Machine-learning estimates, not calculations

The nearest-neighbour pair of Y occupying one Hf site and K on the Hf sublattice in HfO2 [Pca21] was studied in estimated HSE06, where its binding energy of the pair in charge state -2 equals 0 eV.
Within estimated HSE06, Se on O's site next to interstitial Na in HfZrO4 [Pc] (an ordered alloy) (remark: shallow levels aren't counted) is found to have a position of the +5/+3 level above the VBM of 1.05 eV.